| Formula | Space group | Functional | Elastic constant (C44) [GPa] |
|---|---|---|---|
| CaBi3Se7 | C2/m | ML-r²SCAN+rVV10 | 14.3 |
| skutterudite NiSb3 | - | ML-DFT-r2SCAN | 35.7 |
| orthorhombic La3RhSi | Cmcm | ML-DFT-r2SCAN | 15.1 |
| hexagonal Sr2ScAlO5 | P6_322 | ML-r²SCAN+rVV10 | 63.4 |
| triclinic C11H15N5OS2 | P-1 | ML-r²SCAN+rVV10 | 7.0 |
| orthorhombic KZnSiO2(BO3) | P2_12_12_1 | ML-DFT-r2SCAN | 22.2 |
| trigonal Ba3SrCa2Ag6Sn6 | P-3m1 | ML-DFT-r2SCAN | 20.0 |
| monoclinic Eu2Co(SeO4)2(OH)4 | P2_1/c | ML-DFT-r2SCAN | 32.5 |
| hexagonal Ti6AlSb2 | P-62m | ML-DFT-r2SCAN | 70.2 |
| Pr2Fe2Ge2C | R-3m | ML-DFT-r2SCAN | 58.2 |
| hexagonal Y3Ti5N3 | P6_3/mmc | ML-DFT-r2SCAN | 63.2 |
| monoclinic Bi6C3ON2 | C2/m | ML-DFT-r2SCAN | 12.2 |